{"compound": "CaTe2O5", "space_group": "No. 1", "method": "ML-r2SCAN", "static permittivity": 12.3}
{"compound": "Ca3GeTi8F40", "space_group": "No. 8", "method": "ML-PBE0", "static permittivity": 9.4}
{"compound": "FrBa2SnS4Cl", "space_group": "No. 140", "method": "ML-r2SCAN and r2SCAN+rVV10", "static permittivity": 10.2}
{"compound": "CaTeS3", "space_group": "No. 173", "method": "ML-r2SCAN+rVV10", "static permittivity": 12.0}
{"compound": "Mg3Be3Sn4Ge2N12", "space_group": "No. 82", "method": "ML-r2SCAN", "static permittivity": 10.3}
{"compound": "GeSe3S", "space_group": "No. 40", "method": "ML-r2SCAN and r2SCAN+rVV10", "static permittivity": 7.2}
{"compound": "Ga2SbP", "space_group": "P-4m2", "method": "ML-r2SCAN", "static permittivity": 14.5}
{"compound": "PbLa6O4(PO4)4", "space_group": "No. 2", "method": "ML-HSE06", "static permittivity": 19.7}